Estimated by a model fitted to DFT

| compound | space group | system | theory | pairing energy (Zr(Hf)⁰ + Kᵢ⁺ -> (Zr(Hf)-Kᵢ)⁺, energy released on pairing) [eV] |
|---|---|---|---|---|
| monoclinic HfO2 | P21/c | Zr on Hf's site next to interstitial K | ML-estimated HSE | 0.05 |